Estimates, from a fitted model

For each compound: ML-estimated band gap [eV]; ML-estimated formation enthalpy [eV/atom]
Pb₀.₆₉Sn₀.₃₁S, 0.75, -0.50
RbTeSe6, 1.50, -0.30
Bi₂Te₂.₈₂Se₀.₁₈, 0.19, -0.17
Al5 Cd4 Cs1 Se12, 2.73, -1.0
P63mc Mg0.4Zn0.6O, 4.14, -2.3
B2 Ba3 In6 Nd6 O24, 3.89, -2.9
Hf₀.₆Ge₀.₄Te₂, 0.46, -0.65
As1 Cs1 S6 Ta1, 2.05, -0.77
B3 Ge2 O22 Sc7 Sr3, 5.28, -3.3
Pnma MgNbNO2, 2.50, -2.3
K2Na0.6Li0.4H6N3, 3.40, -0.38
LuV₁.₂BiP₀.₈O₈, 2.87, -2.6
Ba2 Hf1 O6 Pt1, 2.55, -2.8
cubic Si₀.₇N₀.₃ (No. 227), 1.28, -0.30
Cs₀.₉₄Li₀.₀₆I, 5.89, -1.8
Cr1 K2 S4, 1.58, -1.0
Co₂ZnSn₀.₄₅Ge₀.₅₅S₄, 1.10, -0.56
K₂.₈₅Rb₀.₁₅AlAs₂, 1.34, -0.68
H4 N1 O3 Ta1, 4.14, -1.5
orthorhombic Ba1 S3 Tb1 Tl1 (No. 63), 2.44, -1.9
K2Al8Se3, 1.05, -0.54
Ag1 B3, 1.69, 0.12
CdIn2S2O2, 2.32, -1.3
Bi1 Ga1 Te5 Zn2, 0.91, -0.42
Ir0.6Mo0.4O2, 0.82, -1.3
Ag3 Gd2 Rb1 Se5, 1.70, -1.2
Sr0.2Mg0.8O, 6.28, -3.1
monoclinic Cs2 O7 Te2 (No. 12), 3.16, -1.5
Te₀.₉₉S₀.₀₁, 0.37, -0.02
ordered Al₀.₅Ga₀.₅Re₃P₅, 0.46, -0.46
rhombohedral O8 Pb1 Rb2 Se2 (No. 166), 4.08, -1.3
Re1 S4 Zr1, 0.94, -1.1